Surrogate-model predictions

| crystal | method | remark | work of separation per unit area [J/m^2] |
|---|---|---|---|
| I41/amd WB(001) on I4/mmm K2HgO2(001) | ML-predicted r²SCAN+rVV10 | this method failed a lab check: work of separation | 0.54 |
| P-3m1 Co2AlSi2(11-20) covered by Fm-3m LaTe(100) | ML-predicted r²SCAN+rVV10 | - | 1.68 |
| P2/c InTaO4(110) covered by I4/m Hf5Te4(100) | ML-predicted r²SCAN+rVV10 | this method failed a lab check: work of separation | 1.73 |
| R-3c Ni3C(10-14) covered by Im-3m Li(100) | ML-predicted r²SCAN+rVV10 | - | 3.07 |
| Fm-3m Cs2SnCl6(100) covered by F-43m BP(100) | ML-predicted r²SCAN+rVV10 | - | 0.2 |
| Cmc21 Zn2PN3(100) covered by R-3 NaBiO3(0001) | ML-predicted r²SCAN+rVV10 | - | 0.74 |
| Fm-3m NiSi2(110) covered by Pm-3m ScPd3(111) | ML-predicted r²SCAN+rVV10 | - | 3.23 |
| R-3 BaSnF6(01-12) covered by I-42d CuBSe2(110) | ML-predicted r²SCAN+rVV10 | - | 0.35 |